# Surrogate-model predictions for possibly hypothetical materials

VCaNa$_2$AsO$_6$ (P2$_1$/c, #14)
functional: ML-DFT (r2SCAN)
predicted band gap: 2.89 eV

MnNi5Zn6 (Immm)
functional: ML-DFT (r2SCAN)
predicted band gap: 0.00 eV

BaTl$_2$Se$_2$ (R-3m, #166)
functional: ML-optB86b-vdW
predicted band gap: 1.33 eV

As$_8$Pd$_3$ (R-3m, #166)
functional: ML-r²SCAN+D4
predicted band gap: 0.00 eV

Ni$_2$Sr$_2$AsSi (C2/m, #12)
functional: ML-r²SCAN+rVV10
predicted band gap: 0.00 eV

CrNb2Se4 (C2/m)
functional: ML-r²SCAN+rVV10
predicted band gap: 0.00 eV

BiCaAs (P2/m, #10)
functional: ML-r²SCAN+rVV10
predicted band gap: 0.00 eV

Nb$_6$ZnO$_{16}$ (P1, #1)
functional: ML-DFT (r2SCAN)
predicted band gap: 2.80 eV

Ni$_3$Pr$_2$P$_4$ (P-4m2, #115)
functional: ML-DFT (r2SCAN)
remark: 4f levels left out
predicted band gap: 0.00 eV

Ti$_5$Zn$_2$Sb$_5$Ru$_3$Rh$_3$ (P6$_3$/mmc, #194)
functional: ML-DFT (r2SCAN)
predicted band gap: 0.00 eV

In$_4$Ti$_2$Hf$_9$Te$_9$ (R-3m, #166)
functional: ML-DFT (r2SCAN)
predicted band gap: 0.00 eV

C17H11BCl2Br2N2O2 (P-1)
functional: ML-r²SCAN+rVV10
predicted band gap: 1.86 eV

Al$_6$Pd$_5$Co (Immm, #71)
functional: ML-DFT (r2SCAN)
predicted band gap: 0.00 eV

NiAgAuO2F (Cmc21)
functional: ML-r²SCANh
predicted band gap: 0.74 eV

TaPb$_6$OF$_{15}$ (Cc, #9)
functional: ML-DFT (r2SCAN)
predicted band gap: 4.51 eV

Rb6As2P4O15F6 (C2/c)
functional: ML-DFT (r2SCAN)
predicted band gap: 4.87 eV

Rb8InFe3Ag4F24 (Fm-3m)
functional: ML-r²SCAN+U+rVV10
predicted band gap: 1.78 eV

Pt$_4$MoNb (Pmmm, #47)
functional: ML-DFT (r2SCAN)
predicted band gap: 0.00 eV

ScGd$_3$Si$_4$F$_{28}$ (C2/m, #12)
functional: ML-r²SCAN+U
predicted band gap: 6.05 eV

Ba4Al4CuIr4Pb3 (P42/mnm)
functional: ML-DFT (r2SCAN)
predicted band gap: 0.00 eV

HfNb$_{31}$Ge$_{15}$Sc (Cm, #8)
functional: ML-DFT (r2SCAN)
predicted band gap: 0.00 eV

K3PbMg2F9 (P-3m1)
functional: ML-DFT (r2SCAN)
predicted band gap: 5.73 eV

Ir$_7$Zr$_4$Si$_6$ (Im-3m, #229)
functional: ML-DFT (r2SCAN)
predicted band gap: 0.00 eV

Pb$_4$Al$_2$LiZr$_8$O$_4$ (Pm, #6)
functional: ML-DFT (PBEsol)
predicted band gap: 0.00 eV